Surrogate-model predictions

surrogate HSE06 hybrid DFT predicts that a nearest-neighbor Cr_i–Cu_i pair in Ge (germanium) (remark: shallow levels aren't counted) has a transition level above valence band (+2/+1) of 0.31 eV. surrogate HSE06 hybrid DFT gives a nearest-neighbor Ca_Ce–H_i pair in ceria (cerium(IV) oxide) (remark: shallow levels aren't counted) a transition level above valence band (+1/-1) of 0.86 eV.